A fitted model's guesses for real and hypothetical materials (not calculations)

amorphous Ga7Ge14S15Te64 / ML-r2SCAN+D3 (remark: a learned potential made the glass) / form. energy -0.1 eV/atom
amorphous As5Ge81S6Sb8 / ML-r2SCAN+D3 (remark: a learned potential made the glass) / form. energy 0.0 eV/atom
amorphous La2O3-SiO2-MgO (30.7 mol% La2O3 and 22.2 mol% MgO, balance SiO2) / ML-r2SCAN (remark: a learned potential made the glass) / form. energy -3.4 eV/atom
amorphous As5Sb21Se62Te12 / ML-r2SCAN+D3 (remark: a learned potential made the glass) / form. energy -0.1 eV/atom
amorphous Al9Sb15Se76 / ML-r2SCAN+D3 (remark: a learned potential made the glass) / form. energy -0.2 eV/atom
amorphous Se68Y23Sc9 oxide / ML-r2SCAN (remark: a learned potential made the glass) / form. energy -2.1 eV/atom
amorphous La39Mg35As16Ta10 oxide / ML-r2SCAN (remark: a learned potential made the glass) / form. energy -3.1 eV/atom
amorphous Ga8Ge60Te32 / ML-r2SCAN+D3 (remark: a learned potential made the glass) / form. energy 0.0 eV/atom
amorphous As23S32Sb17Se28 / ML-r2SCAN+D3 (remark: a learned potential made the glass) / form. energy -0.1 eV/atom
amorphous As45S35Sb20 / ML-r2SCAN+D3 (remark: a learned potential made the glass) / form. energy 0.0 eV/atom
amorphous Si0.76Ta0.2Y0.04OxNy (N/(N+O) = 0.2) / ML-r2SCAN (remark: a learned potential made the glass) / form. energy -2.5 eV/atom
amorphous Si0.77Y0.18Ta0.05OxNy (N/(N+O) = 0.38) / ML-r2SCAN (remark: a learned potential made the glass) / form. energy -2.3 eV/atom
amorphous Si51Al44Sr5 oxide / ML-r2SCAN (remark: a learned potential made the glass) / form. energy -3.0 eV/atom
amorphous Ti54As46 oxynitride with 24% N / ML-r2SCAN (remark: a learned potential made the glass) / form. energy -2.0 eV/atom
amorphous As16S66Te18 / ML-r2SCAN+D3 (remark: a learned potential made the glass) / form. energy 0.0 eV/atom
amorphous Ge31Sb10As59 / ML-r2SCAN+D3 (remark: a learned potential made the glass) / form. energy 0.0 eV/atom